Approximate values: calculated results with some random noise added.

For interstitial P (Pᵢ) diffusion in TiSrO₃ (I4/mcm, No. 140, tetragonal, net charge +5), the approximate HSE06 migration barrier for 3D diffusion is 2.30 eV.
In this work, the highest solute-jump saddle-point energy E_sp for Zn-vacancy-assisted migration of Zn-site Ti in ZnO (P6₃mc, No. 186, wurtzite, net charge 0) at the approximate r²SCAN level is about 1.6 eV.
Here the vacancy formation energy (E_vf) for Ru-vacancy-assisted migration of Ru-site Ag in Ru (P6₃/mmc, No. 194, hcp) is given by approximate r²SCAN as 2.65 eV.
At the approximate r²SCAN with hybrid band edges level, the valence band discontinuity (barrier for holes from Ga₂AsP into Sm₂O₃) for the interface between a-Sm₂O₃ and Ga₂AsP (remark: a learned potential made the glass; this method failed its lab check; 4f levels left out) is 1.11 eV.
[approximate r²SCAN+rVV10 with HSE06 band edges] The Schottky barrier height for electrons for hexagonal Nb₄AlC₃ (0001) on top of rhombohedral CdCN₂ (011̄2) (remark: this method failed a lab check: a barrier's change between two metals on one substrate) is about 1.38 eV.
[approximate HSE06 with spin–orbit coupling] The conduction-band offset (MgS₀.₆₈₇₅Se₀.₃₁₂₅ minus Hg₀.₅Zn₀.₅Se) for the Hg₀.₅Zn₀.₅Se–MgS₀.₆₈₇₅Se₀.₃₁₂₅ heterointerface, coherently strained to (110)-oriented InP is about 1.41 eV.
Checked the approximate HSE06 binding energy E_b (p-type limit, E_F = E_v, positive = bound) for the (Pt_{Si}–Zn_{Si}) defect complex in diamond cubic Si and got about 1.71 eV.
Going by approximate HSE06, the energy change on moving from the main interface site to an interstitial site in the interior of Si₀.₅Ge₀.₅ for an interstitial F atom at the Si₀.₅Ge₀.₅-on-Si(001) interface (areal density 1.69 × 10¹⁴ cm⁻²) (remark: the alloy is an ordered stand-in) should be 0.09 eV.
The interface segregation energy E_seg with respect to bulk Si for GaP on Si(001) with Ge incorporated on Si sites at the interface (areal density 0.84 × 10¹⁴ cm⁻²), according to approximate r²SCAN, is 0.00 eV.
With the approximate r²SCAN+rVV10 with HSE06 band edges functional, the conduction-band offset (InOCl minus SiH) for an InOCl/SiH van der Waals heterostructure works out to -1.65 eV.
The approximate HSE06 prediction for the binding energy E_b (N_{S}⁰ + O_{S}⁰ → (N_{S}-O_{S})⁰, positive = bound) of the (N_{S}–O_{S}) defect complex in 2H-MoS₂ (remark: N_S–O_S(0) has its parts in two layers) is -0.30 eV.
With approximate HSE06, the binding energy E_b (neutral pair from neutral constituents, positive = bound) for the (Sb_{Ge}–Oᵢ) defect complex in diamond-cubic Ge is 0.3 eV.
For a system consisting of the (O_{Se}–P_{Se}) defect complex in 2H-WSe₂ (P6₃/mmc, No. 194) (remark: at or just beyond a band edge in HSE06), the approximate r²SCAN E(+1/0) - E_VBM is about -0.25 eV.
Within the approximate r²SCAN+rVV10 with HSE06 band edges approximation, the valence-band offset (GaP minus Sr₃P₂O₈) for the cubic GaP (110)/rhombohedral Sr₃P₂O₈ (0001) heterojunction takes the value 0.37 eV.
Density functional theory with approximate r²SCAN puts the work of separation with slabs frozen at the interface geometry for crystalline TaWN2 on amorphous HfSiO4 with 7 O/nm² between them (remark: a learned potential made the glass) at about 2.56 J/m^2.
Approximate r²SCAN puts the lowest energy found at a separation of 5.92 Å relative to the nearest-neighbor pair (charge state -2) for the (Zn_{Ga}–Zn_{Ga}) defect complex in CuAu-I ordered In₀.₅Ga₀.₅As (chemically ordered alloy) at about -0.08 eV.
Within approximate r²SCAN+rVV10 with HSE06 band edges, the conduction-band offset (KLaO₂ minus MoS₂) for the rhombohedral KLaO₂ (0001)/hexagonal MoS₂ (0001) heterojunction comes to 4.51 eV.
The value we adopt for the approximate r²SCAN (Ansatz, on a learned potential's structure, grain ang: 14, mesh ang: 24, relaxed ang: 10) average segregation energy per defect of a Σ5(210) grain boundary in Ir with Cl for its roomy atom is -2.66 eV.
